Approximate values from a learned model for real and hypothetical materials (not simulated directly)

HfBC2 (R-3m) by ML-r2SCAN → electron-phonon resistivity at 300 K 18.3 uOhm cm
GaAlTe3 (Cc), Zn on Ga's site, in the growth that favours it most by ML-r2SCAN with HSE06 band edges (remark: further charges may be stable) → formation energy for E_F in the middle of the band gap 0.09 eV
Li₄Hf₃S₈ (R-3m), for T = 300 K by ML-r2SCAN+rVV10 → isotopically pure lattice thermal conductivity 2.61 W m⁻¹ K⁻¹
MnV8Cd6B15 (R-3m) by ML-r2SCAN → formation energy per atom -0.53 eV per atom
Sn₅Se₆ (P-1) by ML-HSE06 → estimated band gap 0.45 eV
Pbca HfO₂(010) covered by Pm-3m K₃OI(100) by ML-r2SCAN+rVV10 (remark: this method failed a lab check) → work of separation per unit area 1.85 J m-2
ThTa₄Tl₉Si₂ (I4/m) by ML-r2SCAN+rVV10 → estimated band gap 0.00 eV
KNbO₃–AgNbO₃ heterointerface grown on PrScO₃(001) by an ML model of a dielectric-dependent hybrid+SOC (remark: this method failed a lab check) → valence-band offset (KNbO₃ minus AgNbO₃) -0.58 eV
a-HfO₂–crystalline ScTaN₂ interface by ML-r2SCAN (remark: a learned potential made the glass; this method failed a lab check) → effective metal work function 3.55 eV
Ta11In2Ni9Ru2 (P4/nmm) by ML-r2SCAN → plasma frequency 3.07 eV
Os3Mg on amorphous SiO2 by ML-r2SCAN (remark: a learned potential made the glass) → unrelaxed W_ad 1.49 J m-2
amorphous As22Ge23S55 by an ML model of a learned potential → mass per unit volume 3.02 g/cm3
Al₆Se₇(201) surface (P2₁/m) by ML-r2SCAN+rVV10 → surface energy 0.37 J m-2
amorphous Sn75Zr21Ge4 oxide by ML-r2SCAN+rVV10 (remark: a learned potential made the glass) → formation energy per atom -2.13 eV per atom
a-ZrO₂–TlZn interface by ML-r2SCAN (remark: a learned potential made the glass; this method failed a lab check) → effective metal work function 3.88 eV
Si₂₀H₁₄F₄I₂N₄O₂ (P-1) by ML-r2SCAN+rVV10 → m_e* 1.61 m₀